Within ML-r2SCAN+rVV10, monoclinic MnGaS₃ [C2/m] is found to have a bulk modulus divided by modulus of rigidity of 1.90.
Within ML-r2SCAN, tetragonal PtMo₃Fe₄ [P4/mmm] is found to have a bulk modulus divided by modulus of rigidity of 2.81.
Within ML-r2SCAN, tetragonal NiTbB₄ [I4/mmm] is found to have a bulk modulus divided by modulus of rigidity of 1.31.
Within ML-r2SCAN+rVV10, CaAg2WS4 [P1] is found to have a bulk modulus divided by modulus of rigidity of 3.37.